ML estimates for known or invented materials (not calculations).

We ran ML-r²SCAN+rVV10 on the Mg₅SeS₄ (210) surface [I4̄] and found that its ionization potential is 6.52 eV.
When CuGa₃Cr₈Se₁₆ [P2₁] is calculated with ML-r²SCAN+rVV10, the estimated electronic band gap is 0.00 eV.
We ran ML-r²SCAN+rVV10 on KCaSbI₆ [P312] and found that its estimated electronic band gap is 2.85 eV.
When the AlSb/InAlAs (In content 25%) heterojunction, coherently strained to (001)-oriented Zn₀.₄₃₇₅Cd₀.₅₆₂₅Se is calculated with ML-HSE06 + spin-orbit coupling (remark: this method failed a lab check), the valence band offset (first layer relative to the second layer) is 0.82 eV.
We ran ML-r²SCAN and HSE06 on Ca₂CuF₆ [Cmce] and found that its static k value is 6.6.
When the Ca (100) surface [Fm3̄m] is calculated with ML-DFT-r2SCAN, the surface energy is 0.50 J m⁻².
When Pbam Ca2SnO4(111) on R3m ZrCl2(0001), fit 2 is calculated with ML-r²SCAN+rVV10 with HSE06 band edges, the valence band offset (film relative to the substrate) is -1.90 eV.
We ran ML-DFT-r2SCAN on Hf₃Zr₄GeO₁₆ [P2/c] and found that its incompressibility is 201 GPa.
We ran ML-DFT-r2SCAN on non-crystalline gallium-germanium-selenium (31 at.% Ga, 14 at.% Ge and 55 at.% Se) (remark: a learned potential made the glass) and found that its static dielectric constant is 13.5.
When InSi₆Tc₁₀Ge [Pnma] is calculated with ML-DFT-r2SCAN, the orientation-averaged linear expansion coefficient α(300 K) is 7.1 ppm/K.
When the Au₂Pb–H-terminated diamond(110) interface is calculated with ML-r²SCAN with HSE06 band edges (remark: this method failed a lab check), the Schottky barrier to the conduction band is 4.86 eV.
When SrCuAs(0001) [P6₃/mmc] on top of LaAlO₃(110) [Pm3̄m] is calculated with ML-r²SCAN+rVV10 (remark: this method failed a lab check), the work of separation is 0.80 J m⁻².